Predictions of a model fitted to DFT for materials that may not exist (not calculations):

compound & theory & shortest distance across [Å] \\
\hline
CuSe$_2$ (101)/SnO$_2$ (110) interface & ML-r2SCAN+rVV10 & 1.95 \\
LaN (100)/AlAs (110) interface & ML-r2SCAN+rVV10 & 1.87 \\
Cr$_3$C$_2$ (001)/PdSi (011) interface & ML-r2SCAN+rVV10 & 2.17 \\
CdF$_2$ (111)/DyCl$_3$ (021) interface & ML-r2SCAN+rVV10 & 2.13 \\
AgLaOS (001)/Ru (0001) interface & ML-r2SCAN+rVV10 & 2.51 \\
hexagonal NbN (10$\bar{1}$0)/PtS (101) interface & ML-r2SCAN+rVV10 & 2.14 \\
Fddd Sc2Se3(001) on P4/mmm BaNb4O6(100), fit 4 & ML-r2SCAN+rVV10 & 2.14 \\
Ge$_3$N$_4$ (10$\bar{1}$0)/SrCl$_2$ (110) interface & ML-r2SCAN+rVV10 & 2.24 \\
TlErS$_2$ (0001)/ZnSe (110) interface & ML-r2SCAN+rVV10 & 3.32 \\
Pnma LaYO3(001) on P43212 SiO2(101) & ML-r2SCAN+rVV10 & 1.63 \\
F-43m GaN(110) on Fm-3m Mg2Ge(110), fit 2 & ML-r2SCAN+rVV10 & 2.07 \\
BeO (10$\bar{1}$0)/LaS (100) interface & ML-r2SCAN+rVV10 & 2.29 \\
cubic CdS (110)/AlInAs$_2$ (112) [zincblende (110)] interface & ML-r2SCAN+rVV10 & 2.27 \\
MgNb$_2$O$_6$ (100)/Ca$_2$Ge (100) interface, lattice match 2 & ML-r2SCAN+rVV10 & 2.26 \\
BaS (100)/CoGe (001) interface & ML-r2SCAN+rVV10 & 2.26 \\
TmIn$_3$ (100)/GdGaO$_3$ (100) interface & ML-r2SCAN+rVV10 & 2.11 \\
Nb (110)/Ba$_2$ZnSb$_2$ (010) interface & ML-r2SCAN+rVV10 & 2.89 \\
InTaO$_4$ (11$\bar{1}$)/Bi$_2$In$_4$S$_9$ (100) interface & ML-r2SCAN+rVV10 & 2.21 \\
hexagonal La (0001)/YNiBi (110) interface & ML-r2SCAN+rVV10 & 2.79 \\
CdTe (110)/ScAlN$_2$ (010) [wurtzite (10-10)] interface & ML-r2SCAN+rVV10 & 2.21 \\
AuSn$_4$ (010)/Pr$_2$O$_2$Te (101) interface, lattice match 2 & ML-r2SCAN+rVV10 & 2.34 \\
Immm Ti3B4(001) on I41/a BaAu2O4(112) & ML-r2SCAN+rVV10 & 1.77 \\
TeO$_2$ (110)/rhombohedral LaAlO$_3$ (11$\bar{2}$0) interface & ML-r2SCAN+rVV10 & 2.07 \\
P42/nmc HfO2(001) on C2/c GdNbO4(110) & ML-r2SCAN+rVV10 & 2.12 \\
SrAg$_5$ (11$\bar{2}$1)/Au (100) interface & ML-r2SCAN+rVV10 & 2.73 \\
Ta (100)/SrSe (100) interface & ML-r2SCAN+rVV10 & 2.79 \\
MoP$_2$ (010)/ZnTe (110) interface & ML-r2SCAN+rVV10 & 2.37 \\
P4/mbm Nb3B2(111) on Pnma LaRhO3(100), fit 2 & ML-r2SCAN+rVV10 & 1.80 \\
TaTe$_2$ (20$\bar{1}$)/Au (111) interface & ML-r2SCAN+rVV10 & 2.75 \\
P63mc MoN(10-10) on Fm-3m HfN(100) & ML-r2SCAN+rVV10 & 2.12 \\
P-6m2 TaN(10-11) on Pnna SnWO4(010) & ML-r2SCAN+rVV10 & 2.07 \\
tetragonal PbTiO$_3$ (100)/NaBr (100) interface & ML-r2SCAN+rVV10 & 2.50 \\